Machine-learning estimates, not calculations

estimated r2SCAN+rVV10 run on CrB₄(100)/TaC(100) interface finished: ideal work of separation = 3.46 J m⁻²
estimated r2SCAN+rVV10 run on MoC(112̄0)/Ni₃Si(110) interface finished: ideal work of separation = 4.56 J m⁻²
estimated r2SCAN+rVV10 run on Cu₂ZnSiS₄(110)/KCl(100) interface finished: ideal work of separation = 0.25 J m⁻²
estimated r2SCAN+rVV10 run on baddeleyite-type HfO₂(1̄11)/Re(0001) interface (remark: this method failed a lab check: a work of adhesion's change between two substrates) finished: ideal work of separation = 1.55 J m⁻²
estimated r2SCAN+rVV10 run on N-terminated Ti₃AlN(111)/Ce(111) interface (remark: this method has passed no lab check, and failed one on pairs that react) finished: ideal work of separation = 3 J m⁻²
estimated r2SCAN+rVV10 run on Ti₈Se₃(201̄)/Ni₂In₃(011̄1) interface finished: ideal work of separation = 3.26 J m⁻²
estimated r2SCAN+rVV10 run on Er₂O₂Se(011̄1)/Si(100) interface finished: ideal work of separation = 1.44 J m⁻²
estimated r2SCAN+rVV10 run on I4/mmm Cs2HgO2(001) on P63/mmc K3Sb(0001) finished: ideal work of separation = 0.31 J m⁻²
estimated r2SCAN+rVV10 run on 6H SiC(10-10) on Pnnm OsP2(010) finished: ideal work of separation = 4.58 J m⁻²
estimated r2SCAN+rVV10 run on Ni(111)/rhombohedral Ga₂O₃(0001) interface (remark: this method failed a lab check: work of separation) finished: ideal work of separation = 1.54 J m⁻²
estimated r2SCAN+rVV10 run on I41/amd Sn(100) on R-3m RbSmO2(10-14) (remark: this method failed a lab check: work of separation) finished: ideal work of separation = 0.63 J m⁻²
estimated r2SCAN+rVV10 run on Er(101̄0)/ScAl₃(100) interface finished: ideal work of separation = 2.63 J m⁻²
estimated r2SCAN+rVV10 run on BeS(111)A/PbI₂(0001) [4H polytype] interface finished: ideal work of separation = 0.26 J m⁻²
estimated r2SCAN+rVV10 run on SrSn(001)/TiB(210) interface finished: ideal work of separation = 1.65 J m⁻²
estimated r2SCAN+rVV10 run on PtSn₂(111)/hexagonal BN(0001) interface (remark: this method failed a lab check: work of separation) finished: ideal work of separation = 0.28 J m⁻²
estimated r2SCAN+rVV10 run on HoTl(111)/ThRh₃(111) interface finished: ideal work of separation = 3.16 J m⁻²
estimated r2SCAN+rVV10 run on In(001)/Ti(101̄0) interface finished: ideal work of separation = 2.95 J m⁻²
estimated r2SCAN+rVV10 run on BaCl₂(100)/CsPbF₃(100) interface finished: ideal work of separation = 0.42 J m⁻²
estimated r2SCAN+rVV10 run on Y₂BiO₂(103)/LaN(100) interface (remark: this method failed a lab check: work of separation) finished: ideal work of separation = 0.95 J m⁻²
estimated r2SCAN+rVV10 run on tetragonal MoO₂(001)/NiSi(001) interface finished: ideal work of separation = 2.46 J m⁻²
estimated r2SCAN+rVV10 run on BaAg₅(101̄0)/CdAs₂(110) interface (remark: this method failed a lab check: work of separation) finished: ideal work of separation = 1.42 J m⁻²
estimated r2SCAN+rVV10 run on TaGe₂(101̄0)/Tc(101̄1) interface finished: ideal work of separation = 4.39 J m⁻²
estimated r2SCAN+rVV10 run on Pt₂Si(101)/Ti₅Si₄(100) interface finished: ideal work of separation = 3.66 J m⁻²
estimated r2SCAN+rVV10 run on Fm-3m Co(100) on P-6m2 ZrTe(11-20) finished: ideal work of separation = 2.53 J m⁻²
estimated r2SCAN+rVV10 run on Nb₂AlC(0001)/SiC(111)B (F4̄3m) interface (remark: this method failed a lab check: work of separation) finished: ideal work of separation = 5.86 J m⁻²
estimated r2SCAN+rVV10 run on Mo₃Si(110)/Ba₂ZnBi₂(010) interface (remark: this method failed a lab check: work of separation) finished: ideal work of separation = 1.61 J m⁻²
estimated r2SCAN+rVV10 run on C54-type TiSi₂(001)/Au(111) interface (remark: this method has passed no lab check, and failed one on pairs that react) finished: ideal work of separation = 2.44 J m⁻²
estimated r2SCAN+rVV10 run on MgPd(111)/In₂Ge₂O₇(010) interface (remark: this method failed a lab check: work of separation) finished: ideal work of separation = 2.58 J m⁻²
estimated r2SCAN+rVV10 run on BaZrO₃(100)/NaMgAs(001) interface finished: ideal work of separation = 1.58 J m⁻²
estimated r2SCAN+rVV10 run on RhSi(001)/Ir(001) interface (remark: this method has passed no lab check, and failed one on pairs that react) finished: ideal work of separation = 4.16 J m⁻²
estimated r2SCAN+rVV10 run on P21/c Co2Al9(001) on Pa-3 RuTe2(100) (remark: this method failed a lab check: work of separation) finished: ideal work of separation = 1.94 J m⁻²
estimated r2SCAN+rVV10 run on P42/mmc PtS(110) on R-3m Sr2NBr(10-11) finished: ideal work of separation = 1.29 J m⁻²